Compound	Space group	Case	Functional	Remark	Result
post-aragonite BaCO₃	-	Tb-on-Ba substitution, growth conditions most conducive to defect formation	ML-r2SCAN with HSE06 band edges	further charges may be stable	formation energy (E_F = E_g/2) 1.1 eV
SrHfO3	Pnma	interstitial Hf, in the growth that favours it most	ML-r2SCAN with HSE06 band edges	further charges may be stable	formation energy (E_F = E_g/2) 0.8 eV
ZnV2O6	Pbcn	Tm on Zn's site, in the growth that favours it most	ML-r2SCAN with HSE06 band edges	further charges may be stable	formation energy (E_F = E_g/2) 0.0 eV
AgBiSe2	R-3m	Se vacancy, in the growth that favours it most	ML-r2SCAN with HSE06 band edges	further charges may be stable	formation energy (E_F = E_g/2) 1.3 eV
orthorhombic AgAsSe₃	#19	N-on-Se substitution, growth conditions most conducive to defect formation	ML-r2SCAN+rVV10 with HSE06 band edges	further charges may be stable	formation energy (E_F = E_g/2) 2.8 eV
tetragonal O₄SrW	#88	La-on-Sr substitution, growth conditions most conducive to defect formation	ML-r2SCAN with HSE06 band edges	further charges may be stable	formation energy (E_F = E_g/2) -1.2 eV
tetragonal GeMgN₂	#141	vacant N site	an ML model of the study of a defect (r2SCAN, against HSE06's band edges)	further charges may be stable	ΔE_f of the defect at midgap under optimal growth conditions for its formation 1.4 eV
PbSe2	C2/m	Sb on Se's site, in the growth that favours it most	ML-r2SCAN+rVV10 with HSE06 band edges	further charges may be stable	formation energy (E_F = E_g/2) 1.1 eV